Surrogate-model predictions

surrogate r2SCAN+rVV10 predicts that α-Pt2Si(101) covered by hexagonal niobium diboride (0001) has a work of separation per unit area of 4.28 J/m². surrogate r2SCAN+rVV10 gives rhombohedral sodium nitrate (0001) covered by orthorhombic iridium monosilicide (101) (remark: this method failed a lab check: work of separation) a work of separation per unit area of 1.57 J/m². surrogate r2SCAN+rVV10 predicts that P6/mmm ZrB2(11-20) on P21212 Pd7Se4(010) has a work of separation per unit area of 3.94 J/m². surrogate r2SCAN+rVV10 gives orthorhombic RbO(011) covered by monoclinic hafnium oxide (11-1) a work of separation per unit area of 0.36 J/m². surrogate r2SCAN+rVV10 predicts that hexagonal aluminum nitride (10-10) covered by cubic zirconium dodecaboride (111) (remark: this method failed a lab check: work of separation) has a work of separation per unit area of 2.89 J/m². surrogate r2SCAN+rVV10 predicts that C15 LuIr2(100) covered by hexagonal titanium monoselenide (10-10) has a work of separation per unit area of 2.78 J/m². surrogate r2SCAN+rVV10 gives I-42d CuAlTe2(110) on Pm-3m BaSnO3(110) a work of separation per unit area of 1.66 J/m². surrogate r2SCAN+rVV10 gives the antimony(0001)/lithium phosphate (110) interface (remark: this method failed a lab check: a work of adhesion's change between two substrates) an interface separation energy of 0.24 J/m². surrogate r2SCAN+rVV10 gives P6/mmm YSi2(10-11) on P-62m NaO(0001) (remark: this method failed a lab check: work of separation) a work of separation per unit area of 1.05 J/m². surrogate r2SCAN+rVV10 gives cubic calcium fluoride (110) covered by cubic copper(I) chloride (110) a work of separation per unit area of 0.45 J/m². surrogate r2SCAN+rVV10 gives cubic calcium oxide (100) covered by CsCl-type TbZn(100) (remark: this method failed a lab check: work of separation) a work of separation per unit area of 1.73 J/m². surrogate r2SCAN+rVV10 predicts that I4/mmm TiH2(112) on P63/mmc Hf2S(0001) has a work of separation per unit area of 2.65 J/m². surrogate r2SCAN+rVV10 predicts that tetragonal Hf2Ge(112) covered by hexagonal rhenium(10-10) has a work of separation per unit area of 4.63 J/m². surrogate r2SCAN+rVV10 predicts that rhombohedral Pt2Te3(0001) covered by hexagonal Mo2GaC(0001) has a work of separation per unit area of 2.33 J/m². surrogate r2SCAN+rVV10 gives tetragonal Nb3Si2(110) covered by L12 NbRh3(110) a work of separation per unit area of 5.43 J/m². surrogate r2SCAN+rVV10 gives orthorhombic La3TaO7(110) covered by tetragonal dititanium nitride (110) (remark: this method failed a lab check: work of separation) a work of separation per unit area of 2.54 J/m². surrogate r2SCAN+rVV10 predicts that rhombohedral RbHoSe2(10-14) covered by fcc cobalt(110) (remark: this method failed a lab check: work of separation) has a work of separation per unit area of 1.38 J/m². surrogate r2SCAN+rVV10 gives R-3m Bi(0001) on P-1 Bi4O7(010) (remark: this method failed a lab check: work of separation) a work of separation per unit area of 0.27 J/m². surrogate r2SCAN+rVV10 gives rhombohedral molybdenum disulfide (0001) covered by monoclinic xenon tetrafluoride (10-2) a work of separation per unit area of 0.17 J/m². surrogate r2SCAN+rVV10 gives P63/mcm Sc5Ge3(0001) on F-43m GaP(111)A (remark: this method failed a lab check: work of separation) a work of separation per unit area of 2.5 J/m². surrogate r2SCAN+rVV10 gives cubic LaMg(100) covered by CrB-type tantalum monoboride (001) a work of separation per unit area of 2.68 J/m². surrogate r2SCAN+rVV10 predicts that tetragonal zirconium monosulfide (001) covered by orthorhombic nickel germanide (001) has a work of separation per unit area of 0.95 J/m². surrogate r2SCAN+rVV10 gives P63/m AcCl3(10-10) on R-3c ScBO3(10-14) a work of separation per unit area of 0.83 J/m². surrogate r2SCAN+rVV10 predicts that tetragonal AgYTe2(101) covered by orthorhombic scandium monosilicide (010) (remark: this method failed a lab check: work of separation) has a work of separation per unit area of 0.93 J/m². surrogate r2SCAN+rVV10 predicts that the zinc(0001)/lithium niobate (11−20) interface (remark: this method failed a lab check: a work of adhesion's change between two substrates) has an interface separation energy of 0.51 J/m². surrogate r2SCAN+rVV10 predicts that trigonal MgAl2C2(0001) covered by tetragonal copper dialuminide (101) (remark: this method failed a lab check: work of separation) has a work of separation per unit area of 1.55 J/m². surrogate r2SCAN+rVV10 gives cubic strontium titanate (110) covered by chalcopyrite silver aluminum telluride (101) a work of separation per unit area of 0.98 J/m². surrogate r2SCAN+rVV10 gives hexagonal tungsten disulfide (0001) covered by α-W(100) (remark: this method failed a lab check: work of separation) a work of separation per unit area of 1.7 J/m². surrogate r2SCAN+rVV10 gives tetragonal Ti5Se4(110) covered by L12 VIr3(100) a work of separation per unit area of 2.76 J/m². surrogate r2SCAN+rVV10 predicts that cubic lithium selenide (111) covered by hexagonal copper(II) sulfide (0001) (remark: this method failed a lab check: work of separation) has a work of separation per unit area of 0.67 J/m². surrogate r2SCAN+rVV10 predicts that Cu3Au(111) on La2SiO5(−101) (X1 oxyorthosilicate structure) (remark: this method failed a lab check: a work of adhesion's change between two substrates) has an interface separation energy of 0.95 J/m². surrogate r2SCAN+rVV10 predicts that the magnesium(0001)/dimolybdenum carbide (110) interface (remark: this method has passed no lab check, and failed one on pairs that react) has an interface separation energy of 2.94 J/m².